{"compound": "Cs2RbGaAs2(010) surface", "space_group": "Ibam, orthorhombic", "method": "ML-r²SCAN+rVV10", "IP [eV]": 1.65}
{"compound": "MnNi3Ga4", "space_group": "Im-3m, cubic", "method": "ML-r²SCAN+rVV10", "incompressibility [GPa]": 153}
{"compound": "MgZn2Ge2Se6", "space_group": "I4_1/a, tetragonal", "system": "temperature: 300", "method": "ML-r²SCAN+rVV10", "mean κ_lat at 300 K with no phonon–isotope scattering (r2SCAN phonon BTE) [W/(m·K)]": 1.31}
{"compound": "Co17Al15", "space_group": "Cmmm, orthorhombic", "method": "ML-r2SCAN", "enthalpy of formation [eV per atom]": -0.48}